Ca2TiSe4 (#12) was studied in ML-r2SCAN, where its predicted energy band gap equals 0.61 eV.

Within ML-r2SCAN+rVV10, Cs3GeSe3 (#4) is found to have an effective mass of electrons of 1.44 m0.

Within ML-r2SCAN+rVV10, C13H13NO2S (#4) is found to have an effective mass (holes) of 9.1 m0.

Within ML-r2SCAN, Pa2MoO6 (#139) is found to have a shear elastic modulus of 89 GPa.

Sr3Al2Si3O12 (#2) was studied in ML-r2SCAN, where its static dielectric constant equals 8.5.

F in Ta at 450 K was studied in ML-r2SCAN, where its ΔG_seg at grain boundaries equals -1.48 eV.

Within ML-DD-RSH-CAM with spin-orbit coupling, Ni3SiO5 (#148) is found to have a predicted energy band gap of 6.01 eV.

Ra2BiPaO6 (Fm-3m) was studied in ML-r2SCAN, where its effective mass (holes) equals 0.69 m0.

a Sr4AgV3O12(010) slab (#14) was studied in ML-r2SCAN, where its valence band maximum below the vacuum level equals 5.59 eV.

Interstitial O in PdAlPaO6 (#149) was studied in ML-r2SCAN with HSE06 band edges (remark: further charges may be stable), where its ε(+1/0) − E_v equals 0.99 eV.

Within ML-r2SCAN+rVV10, amorphous BSiOxNy (B:Si = 64:36, O:N = 61:39) (remark: a learned potential made the glass) is found to have an E_form of -1.94 eV per atom.

rhombohedral molybdenum disulfide (0001) deposited on tetragonal CsAgO(110) was studied in ML-r2SCAN+rVV10 with HSE06 band edges, where its VBM of MoS2 relative to CsAgO equals -0.23 eV.

Within ML-r2SCAN, BeGeN2 (#19) is found to have a predicted energy band gap of 4.20 eV.

Within ML-r2SCAN, MoTa3Pd8Ga4 (#123) is found to have a shear elastic modulus of 61 GPa.

amorphous Bi57Nb34La9 oxide was studied in ML-r2SCAN+rVV10 (remark: a learned potential made the glass), where its density equals 7.04 g cm⁻³.

Ca2Nb8Pd6O9 (#20) was studied in ML-r2SCAN+rVV10, where its mean linear CTE at 300 K equals 6.7 ×10⁻⁶ K⁻¹.